Machine-learning estimates, not calculations

formula & symmetry & system & method & remark & result \\
\hline
wurtzite AlN & P63mc & single O atom replacing N directly beside an interstitial Fe atom & ML-HSE06 & shallow levels aren't counted & charge transition level (+1/-1) below the conduction band minimum 0.8 eV \\
diamond & - & oxygen at a carbon site paired with interstitial carbon & surrogate HSE06 & shallow levels aren't counted & 0/-1 transition level relative to the CBM (downward) 1.58 eV \\
HfO2 & Pca21 & nearest-neighbor pair of a K_i interstitial and substitutional Si on the O sublattice & estimated HSE06 & shallow levels aren't counted & CBM-referenced depth of ε(+1/-1) 2.85 eV \\
4H-SiC & - & 1NN complex of the O-on-C substitution with the Ca-on-C substitution & ML-estimated HSE06 & shallow levels aren't counted & charge transition level (+2/+1) below the conduction band minimum 2.11 eV \\
cubic Y2O3 & Ia-3 & complex of substitutional lithium on the yttrium sublattice and nitrogen at an oxygen site & ML-HSE06 & shallow levels aren't counted & energy of the +2/+1 transition below the conduction band bottom 3.76 eV \\
bixbyite In2O3 & Ia-3 & complex of C on the O site and a Na interstitial & ML-estimated HSE06 & shallow levels aren't counted & energy of the 0/-1 transition below the conduction band bottom 0 eV \\
anatase TiO2 & - & S substituting for O and one In atom in place of a host Ti atom side by side & ML-predicted HSE06 & shallow levels aren't counted & E_C − ε(+7/+5) 2.41 eV \\
rutile SnO2 & - & Ca_Sn-S_O complex & estimated HSE06 & shallow levels aren't counted & distance of the 0/-2 level below the conduction band 0.58 eV \\
α-Al2O3 & - & nearest-neighbour configuration of substitutional Se on the O site and the C_Al substitutional defect & ML-predicted HSE06 & shallow levels aren't counted & E_C − ε(+4/+3) 7.88 eV \\
zinc-blende AlAs & F-43m & Nb at a site normally held by Al as a nearest neighbour of Ta occupying one Al site & ML-predicted HSE06 & shallow levels aren't counted & E_C − ε(0/-1) 0.06 eV \\
α-quartz SiO2 & - & O interstitial with the B-on-Si substitution as its nearest neighbour & ML-estimated HSE06 & shallow levels aren't counted & transition level below conduction band (+1/0) 6.55 eV \\
wurtzite GaN & - & nearest-neighbor pair of a Co atom at an interstitial site and P replacing a N atom & estimated HSE06 & shallow levels aren't counted & transition level below conduction band (+2/+1) 1.76 eV \\
β-Ga2O3 & - & Be on Ga's site next to interstitial N & ML-predicted HSE06 & shallow levels aren't counted & transition level below conduction band (+1/0) 2.09 eV \\
β-Si3N4 & - & Be_Si-Sr_Si pair & ML-HSE06 & shallow levels aren't counted & charge transition level (+1/0) below the conduction band minimum 5.09 eV \\